ML-DD-r²SCANH with spin-orbit coupling predicts that SrGa2O4 (strontium gallate) (space group P21, no. 4) has a predicted Eg of 6.5 eV.
ML-r²SCAN with HSE06's shift gives amorphous Zr52P28Si20 oxynitride with 32% N (remark: a learned potential made the glass; this method failed a lab check) a predicted Tauc gap of 3.8 eV.
ML-r2SCAN predicts that BeGeAsP (space group Cc, no. 9) (absolute temperature 300 K) has a kL (no isotope scattering) of 51 W/(m K).
ML-r²SCAN+rVV10 gives P63/mmc MoSe2(0001) with a P4/nmm PrOI(001) overlayer (remark: this method failed a lab check) a work of separation (WoS) of 0.2 J/m^2.
ML-r2SCAN predicts that one antimony and one nickel atom with their lattice sites swapped in FeNiSb6 (space group C2/m, no. 12) (charge: 0) has a defect formation energy E_form of a closely spaced antisite pair of 3.3 eV.
ML-r²SCAN+rVV10 predicts that Pm-3m TmTl(111) with a Fm-3m Cu(100) overlayer, fit 2 (remark: this method failed a lab check) has a work of separation (WoS) of 2.5 J/m^2.
ML-r2SCAN gives one gallium and one vanadium atom with their lattice sites swapped in GaVO4 (gallium vanadate) (space group Immm, no. 71) (charge: 0) a defect formation energy E_form of a closely spaced antisite pair of 1.6 eV.
ML-r²SCAN+rVV10 with HSE06 band edges gives the single-layer MoSi2N4/Cd(0001) interface (remark: this method failed a lab check) an n-type Schottky barrier of 0.1 eV.
ML-r²SCAN with hybrid band edges gives single-layer MoS2 covered by AlDyO3 (remark: a learned potential made the glass; this method failed a lab check; 4f levels left out) a CBO (insulator relative to the semiconductor) of 3.1 eV.
ML-r²SCAN+rVV10, quasi-harmonic to first order gives KMg2Zn2Ag5S7 (space group P-62c, no. 190) an αV/3 at room temperature (r2SCAN) of 15 ppm/°C.
ML-r2SCAN predicts that TiNbC2 (space group P4/mmm) has an electrical resistivity at 300 K of 17 μΩ cm.
ML-HSE06 with spin-orbit coupling where it matters, over all directions predicts that Ga2AlAs3 (space group Imm2, no. 44) (carriers: electrons) has an electron effective mass of 0.15 m₀.
ML-r²SCAN+rVV10 with HSE06 band edges gives the single-layer WSi2N4/Pb(110) interface (remark: this method failed a lab check) an n-type Schottky barrier of 0.6 eV.
ML-r2SCAN gives the (311) surface of Mg2SnO4 (space group Fd-3m) a valence band maximum below the vacuum level of 5.9 eV.
ML-r2SCAN gives Ga5ZrO4 (space group P21/c, no. 14) an E_f of -1.8 eV atom⁻¹.
ML-r2SCAN predicts that K2Ce3YCl8 (space group P-1, no. 2) has a shear elastic modulus of 10 GPa.
ML-r2SCAN predicts that Li8AlZn4Ga3 (space group Cmcm) has an electrical resistivity at 300 K of 13 μΩ cm.
ML-r²SCAN+rVV10 predicts that amorphous B47Si42Mg11 oxide (remark: a learned potential made the glass) has a Young's modulus (Y) of 46 GPa.
ML-r2SCAN gives tungsten dissolved at low concentration in Ru (ruthenium metal) (space group P63/mmc, no. 194) a ΔH_sol (elemental solute reference) of -0.2 eV.
ML-r2SCAN gives the Sb3Sc/ZrO2 interface (remark: a learned potential made the glass) a work of separation with slabs frozen at the interface geometry of 1.7 J/m^2.
ML-r²SCAN+rVV10 gives P31c Si3N4(10-10) with a P21/c La2Si2O7(011) overlayer (remark: this method failed a lab check) a work of separation (WoS) of 2.3 J/m^2.
ML-r²SCAN+rVV10 gives Ru(0001) on B-ended Ta2B(001) (CuAl2 structure) (remark: this method failed a lab check) an interfacial cleavage energy of 5.5 J/m^2.
ML-r²SCAN+rVV10 with HSE06 band edges gives a Fm-3m Cu(110)/Fm-3m MnO(100) Schottky contact (remark: this method failed a lab check) an n-type Schottky barrier of 1.2 eV.
ML-r2SCAN predicts that ZrNb8B4Pd2W (space group P1, no. 1) has a predicted Eg of 0.0 eV.